ML estimates for real and hypothetical materials:

| compound | symmetry | theory | hole effective mass in the ab plane [mₑ] |
|---|---|---|---|
| CsCr(SO4)2 | P-3, No. 147 | ML-r2SCAN+U | 11 |
| Fe3Ru4O6F6 | R3m | ML-r2SCAN+U | 7 |
| Ra3As2 | P-3m1, No. 164 | ML-r2SCAN+rVV10 | 1.0 |
| Sr3Tl3VBr8 | R-3m | ML-r2SCAN+U+rVV10 | 13 |
| SrCa2N2 | P-3m1 | ML-r2SCAN+rVV10 | 2.6 |
| GdZn3P3 | P63/mmc, No. 194 | ML-DFT-r2SCAN | 0.4 |
| Ru3MoTe6Se2 | P-6m2 | ML-r2SCAN+rVV10 | 0.9 |
| MgSO3 | R-3, No. 148 | ML-DFT-r2SCAN | 7 |